Estimated by a model fitted to DFT

[ML-r2SCAN+rVV10] cubic C(110) with an AlB2(10-11) overlayer (remark: this method failed a lab check: work of separation): work of separation W_sep = 4 J/m²
[ML-r2SCAN+rVV10] CuAl(11-2) with a CuTe(001) overlayer: work of separation W_sep = 0.8 J/m²
[ML-r2SCAN+rVV10] P4/mmm TiAlN2(110) [rock salt (100)] on F-43m ZnS(100) (remark: this method failed a lab check: work of separation): work of separation W_sep = 0.9 J/m²
[ML-r2SCAN+rVV10] Er(0001) with a Ru7B3(0001) overlayer: work of separation W_sep = 4.8 J/m²
[ML-r2SCAN+rVV10] Nb3Sn(111) with a TiRe(111) overlayer: work of separation W_sep = 6.3 J/m²
[ML-r2SCAN+rVV10] Nb3Au(100) with an YIr2(110) overlayer: work of separation W_sep = 4.9 J/m²
[ML-r2SCAN+rVV10] cubic CdS(110) with a hexagonal NbN(10-10) overlayer (remark: this method failed a lab check: work of separation): work of separation W_sep = 0.4 J/m²
[ML-r2SCAN+rVV10] Ag2BaS2(10-11) with a Nb(110) overlayer (remark: this method failed a lab check: work of separation): work of separation W_sep = 2.1 J/m²